ML estimates for materials that may not exist.

Calculations on a nitrogen vacancy (V_N) in Be2AlO2N (No. 164) with ML-r2SCAN with HSE06 band edges (remark: further charges may be stable) yield a (+/0) donor level above the valence band of 5.35 eV.
With ML-r²SCAN, we obtain for KPd2 (No. 227) a room-temperature resistivity of 22.8 μΩ·cm.